Estimated by a model fitted to DFT

At the ML-HSE06 level, Cu at an interstitial site and a single Si interstitial on neighbouring sites in diamond cubic Si (remark: shallow levels aren't counted) shows a (+1/0) level measured from the valence band maximum of 0.46 eV.

According to ML-HSE06, C at a site normally held by N immediately neighbouring a single Zr atom replacing B in cubic BN (remark: shallow levels aren't counted) has a position of the -1/-2 level above the VBM of 5.77 eV.

At the ML-estimated HSE06 level, silver replacing a zirconium atom paired with yttrium on the zirconium site in HfZrO4 (space group Pc) (an ordered alloy) (remark: shallow levels aren't counted) shows a +1/0 level relative to the VBM of 0.51 eV.

At the surrogate HSE06 level, a single C atom replacing O with the In-on-Si substitution as its nearest neighbour in zircon, ZrSiO4 (remark: shallow levels aren't counted) shows a position of the +3/+1 level above the VBM of 2.94 eV.

According to ML-estimated HSE06, a nearest-neighbor pair of silicon on the oxygen site and iron on the titanium site in anatase TiO2 (remark: shallow levels aren't counted) has a -1/-2 level relative to the VBM of 3.27 eV.

At the ML-predicted HSE06 level, Cu replacing a Hf atom beside Ca substituting for Hf in monoclinic HfO2 (remark: shallow levels aren't counted) shows a -1/-2 level, VBM-referenced of 1.66 eV.

According to estimated HSE06, the Sb_Si-F_i complex in α-quartz SiO2 (remark: shallow levels aren't counted) has a transition level above valence band (+1/0) of 0.33 eV.

According to ML-estimated HSE06, N on O's site next to interstitial Mn in cubic Sc2O3 (space group Ia-3) (remark: shallow levels aren't counted) has an energy of the +3/+2 transition above the valence band top of 1.5 eV.

According to ML-HSE06, the 1NN complex of the C_O substitutional defect with the Zr monovacancy in monoclinic ZrO2 (remark: shallow levels aren't counted) has a 0/-1 charge-state transition energy above the VBM of 3.37 eV.

At the ML-DFT-HSE06 level, a complex of interstitial vanadium and an aluminum-site vacancy in α-Al₂O₃ (space group R-3c) (remark: shallow levels aren't counted) shows a (0/-) level relative to the valence band maximum of 3.15 eV.

According to estimated HSE06, Ag on Ge's site next to Al on Ge's site in rutile GeO2 (remark: shallow levels aren't counted) has a position of the +1/0 level above the VBM of 0.16 eV.

At the surrogate HSE06 level, an oxygen interstitial beside arsenic in place of one nitrogen atom in wurtzite GaN (space group P63mc) (remark: shallow levels aren't counted) shows a transition level above valence band (+1/0) of 0.98 eV.

According to surrogate HSE06, Fe on the Si sublattice and a single B atom replacing Si on neighbouring sites in beta-Si3N4 (space group P63/m) (remark: shallow levels aren't counted) has a thermodynamic charge transition level (+1/0) from the valence band of 0.23 eV.

At the estimated hybrid DFT (HSE06) level, vanadium (V, which isn't a vacancy) on Si's site next to vanadium (V, which isn't a vacancy) on Si's site in 4H-SiC (space group P63mc) (remark: shallow levels aren't counted) shows a (-/2-) charge transition level above the VBM of 2.59 eV.

According to estimated HSE06, the Cl_i-H_i pair in cubic diamond (C) (remark: shallow levels aren't counted) has a +1/0 charge-state transition energy above the VBM of 1.5 eV.

At the ML-estimated HSE06 level, interstitial F and N substituting for O side by side in β-Ga2O3 (remark: shallow levels aren't counted) shows an energy of the +1/0 transition above the valence band top of 1.6 eV.